These calculated values have been blurred a little, so none is exact

| Crystal | Symmetry | Case | Functional | Remark | Result |
|---|---|---|---|---|---|
| 4H-CSi | P6_3mc | complex of a substitutional vanadium impurity at the silicon site and an interstitial hydrogen atom | approximate HSE06 hybrid DFT | - | binding energy of the complex (isolated defects minus complex) for vanadium_Si′ + H_i′ -> (vanadium_Si-H_i)′′ 0.26 eV |
| monoclinic HfO2 | P21/c | complex of one Al atom in place of a host Hf atom and the Al-on-Hf substitution at nearest-neighbour separation | approximate HSE06 | - | pair binding energy at total charge 0 1.6 eV |
| α-quartz SiO2 | - | magnesium at a silicon site paired with interstitial hydrogen | approximate HSE06 | Mg_Si–H_i(-3) is lower with its parts further apart; the host may rearrange around Mg_Si–H_i(-3); Mg_Si–H_i(-3) may not be converged | fixed-charge binding energy (q = -3) -1.31 eV |
| InGaZnO4 | P2/m | Al substituting for Zn next to a Sn atom occupying an In site, an ordered alloy | approximate HSE06 | - | binding energy when E_F lies at the valence band's top -0.02 eV |